Surrogate-model predictions

Formula	Theory	Remark	Result
MAX-phase V2GaC(0001)/cubic trimolybdenum silicide (100) stack	estimated r²SCAN+rVV10	-	work of separation (WoS) 5.16 J/m^2
barium fluoride (111) (fluorite type) with a gallium(010) overlayer	estimated r²SCAN+rVV10	this method failed a lab check: a work of adhesion's change between two substrates	interfacial cleavage energy 0.42 J/m^2
Sr-terminated strontium molybdate(IV) (001) (cubic perovskite type) with a lanthanum(001) overlayer	estimated r²SCAN+rVV10	this method has passed no lab check, and failed one on pairs that react	interfacial cleavage energy 1.31 J/m^2
Pm-3m YZn(111) on Fm-3m Rh2P(111)	estimated r²SCAN+rVV10	-	work of separation (WoS) 3.03 J/m^2
hexagonal La10Si8O3(10-10)/orthorhombic aluminum titanate (010) stack	estimated r²SCAN+rVV10	this method failed a lab check: work of separation	work of separation (WoS) 1.47 J/m^2